{"formula": "As2ZnO4", "sg": "Pnma", "case": "(210) surface", "xc": "ML-r²SCAN", "ionization potential [eV]": 6.26}
{"formula": "(001) Ca₆Te₅PbO₂₀ surface", "sg": "P4mm", "xc": "ML-r²SCAN", "ionization potential [eV]": 5.23}
{"formula": "C10H8O8Zn", "sg": "C2/c", "case": "(010) surface", "xc": "ML-r²SCAN", "ionization potential [eV]": 6.05}
{"formula": "(101̄0) K₂Ga₄O₇ surface", "sg": "P3̄1m", "xc": "ML-r²SCAN+rVV10", "ionization potential [eV]": 4.99}
{"formula": "Zn2As2O7", "sg": "C2/m", "case": "(20-1) surface", "xc": "ML-r²SCAN+rVV10", "ionization potential [eV]": 8.15}
{"formula": "(101̄2) NiTiTeO₆ surface", "sg": "P3̄1c", "xc": "ML-r²SCAN", "ionization potential [eV]": 7.14}
{"formula": "(100) AgScS₂ surface", "sg": "Pnma", "xc": "ML-r²SCAN+rVV10", "ionization potential [eV]": 6.23}
{"formula": "(100) MgSe₂ surface", "sg": "Pa3̄", "xc": "ML-r²SCAN", "ionization potential [eV]": 5.67}
{"formula": "(001) Sr₄Ca₂Mn₃S₉O₃ surface", "sg": "Pbca", "xc": "ML-r²SCAN", "ionization potential [eV]": 4.72}
{"formula": "(100) BaSc₂Se₄ surface", "sg": "Pnma", "xc": "ML-r²SCAN", "ionization potential [eV]": 4.39}
{"formula": "CaNi3O6", "sg": "R-3", "case": "(3-1-21) surface", "xc": "ML-r²SCAN+U", "ionization potential [eV]": 5.35}
{"formula": "K2TiSi3O9", "sg": "P63/m", "case": "(10-10) surface", "xc": "ML-r²SCAN", "ionization potential [eV]": 6.36}
{"formula": "GeTe", "sg": "P4/nmm", "case": "(102) surface", "xc": "ML-r²SCAN+rVV10", "ionization potential [eV]": 4.58}
{"formula": "Cd3BeS4", "sg": "P-43m", "case": "(100) surface", "xc": "ML-r²SCAN", "ionization potential [eV]": 5.87}
{"formula": "(112) Ba₂SrB₂S₆ surface", "sg": "C2/m", "xc": "ML-r²SCAN+rVV10", "ionization potential [eV]": 5.02}
{"formula": "Gd8Bi7MoO24", "sg": "C2/m", "case": "(331) surface", "xc": "ML-r²SCAN", "ionization potential [eV]": 3.72}